Approximate values from a learned model for known or invented materials (not calculations).

[ML-r²SCAN] zinc sulfide (001)/Ca5Au3 interface: γ_int = -2.0 J/m^2
[ML-r2SCAN+rVV10] Bi2MgSe4 in P-4: electron effective mass = 0.3 mₑ